Machine-learning estimates (not simulated directly):

Task: estimate the ML-DFT (r2SCAN) result for the (130) surface of orthorhombic SrPrCuS₃ (strontium praseodymium copper sulfide) (Cmcm) (remark: 4f levels left out).
Answer: predicted gap at face 1.35 eV

Task: estimate the ML-DFT (r2SCAN) result for the (001) surface of RbGaCr2O8 (C2/m).
Answer: predicted gap at face 2.60 eV

Q: What does ML-r2SCAN+rVV10 give for the (11-2) surface of monoclinic BaZnS₂ (barium zinc sulfide) (Cm)?
A: The predicted gap at face is 2.13 eV.

Task: estimate the ML-DFT (r2SCAN) result for the (111) surface of orthorhombic CsMgAuS₂ (cesium magnesium gold sulfide) (Cmme).
Answer: predicted gap at face 2.28 eV

Task: estimate the ML-DFT (r2SCAN) result for the (10-1) surface of LiNbO2Cl2 (P21/c).
Answer: predicted gap at face 3.26 eV

Q: What does ML-r2SCAN+U give for the (110) surface of tetragonal CaSnF₄ (calcium tin fluoride) (I4/mcm)?
A: The predicted gap at face is 3.68 eV.

Task: estimate the ML-DFT (r2SCAN) result for the (101) surface of tetragonal BaCe₂NiS₅ (barium cerium nickel sulfide) (I4/mcm).
Answer: predicted gap at face 0.00 eV

Q: What does ML-DFT (r2SCAN) give for the (110) surface of orthorhombic Sc₂O₃ (scandium oxide) (Pna2₁)?
A: The predicted gap at face is 4.01 eV.

Task: estimate the ML-DFT (r2SCAN) result for the orthorhombic Ag₂GeTeS₂(100) surface (Cmc2₁).
Answer: predicted gap at face 0.78 eV

Q: What does ML-r2SCAN+rVV10 give for the tetragonal PdGa₃P₂Te₂(114) surface (P-4m2)?
A: The predicted gap at face is 0.18 eV.

Task: estimate the ML-r2SCAN+rVV10 result for the hexagonal Cs-Bi compound Cs₃Bi(0001) surface (P6₃/mmc).
Answer: predicted gap at face 0.25 eV

Q: What does ML-r2SCAN+rVV10 give for the (110) surface of Rb2OsBr6 (C2/m)?
A: The predicted gap at face is 0.34 eV.

Q: What does ML-DFT (r2SCAN) give for the (001) surface of Zn2PdO4 (I4/mmm)?
A: The predicted gap at face is 0.49 eV.

Task: estimate the ML-DFT (r2SCAN) result for the monoclinic MgSeO₄(001) surface (P2/c).
Answer: predicted gap at face 2.29 eV

Q: What does ML-r2SCAN+rVV10 give for the monoclinic C₇H₃PdF₂O₆(010) surface (P2₁/c)?
A: The predicted gap at face is 1.13 eV.

Task: estimate the ML-DFT (r2SCAN) result for the (42-1) surface of BeTeO4 (C2/c).
Answer: predicted gap at face 2.18 eV

Task: estimate the ML-DFT (r2SCAN) result for the 1:2 ordered perovskite Ba₃CaTa₂O₉(01-12) surface.
Answer: predicted gap at face 3.75 eV

Q: What does ML-DFT (r2SCAN) give for the (10-11) surface of Ba6Mn5O15 (R32)?
A: The predicted gap at face is 1.04 eV.

Q: What does ML-DFT (r2SCAN) give for the (100) surface of Nd3ONSe2 (C2/m) (remark: 4f levels left out)?
A: The predicted gap at face is 1.78 eV.

Q: What does ML-DFT (r2SCAN) give for the (100) surface of tetragonal BaTiO₃ (barium titanium oxide) (I4/mcm)?
A: The predicted gap at face is 2.21 eV.

Task: estimate the ML-DFT (r2SCAN) result for the (010) surface of RaCdCl4 (Cmcm).
Answer: predicted gap at face 3.94 eV

Q: What does ML-DFT (r2SCAN) give for the (110) surface of BiSr2O2(VO4) (Cmcm)?
A: The predicted gap at face is 3.32 eV.

Q: What does ML-DFT (r2SCAN) give for the (10-14) surface of rhombohedral NaTbS₂ (sodium terbium sulfide) (R-3m) (remark: 4f levels left out)?
A: The predicted gap at face is 2.53 eV.

Q: What does ML-r2SCAN+rVV10 give for the orthorhombic Zn₅Se₄S(101) surface (Imm2)?
A: The predicted gap at face is 1.72 eV.

Q: What does ML-DFT (r2SCAN) give for the orthorhombic CuSbOSe(110) surface (Aem2)?
A: The predicted gap at face is 0.76 eV.

Task: estimate the ML-DFT (r2SCAN) result for the tetragonal Cu₅As₂O₁₀(001) surface (P4/nmm).
Answer: predicted gap at face 0.76 eV

Task: estimate the ML-r2SCAN+rVV10 result for the (011) surface of triclinic Au₂HfO₅ (gold hafnium oxide) (P-1).
Answer: predicted gap at face 0.71 eV

Q: What does ML-DFT (r2SCAN) give for the (001) surface of HgAl2C2 (P-1)?
A: The predicted gap at face is 0.64 eV.

Task: estimate the ML-DFT (r2SCAN) result for the monoclinic Y₂(CN₂)₃(010) surface (C2/m).
Answer: predicted gap at face 2.43 eV

Q: What does ML-r2SCAN+rVV10 give for the (10-14) surface of rhombohedral AcRhH₆ (actinium rhodium hydride) (R-3m)?
A: The predicted gap at face is 2.44 eV.

Q: What does ML-r2SCAN+rVV10 give for the triclinic C₁₈H₂₀N₄CuO₆(-111) surface (P-1)?
A: The predicted gap at face is 1.55 eV.

Task: estimate the ML-r2SCAN+rVV10 result for the (10-110) surface of GeSc2Te4 (R-3m).
Answer: predicted gap at face 0.68 eV